ML-DFT (r2SCAN) gives Rh7Sb4 (P-6m2) a vt of 2.26 km s⁻¹.
ML-DFT (r2SCAN) predicts that Zn2CuRhGe2 (Ibam) has an ε2^inter(2 eV) of 13.6.
ML-r2SCAN+U gives MnSb2SiO6 (P-1) a vl of 3.59 km s⁻¹.
ML-DFT (r2SCAN) gives Nb2OBr2F (P-1) a density ρ of 5.11 g/cc.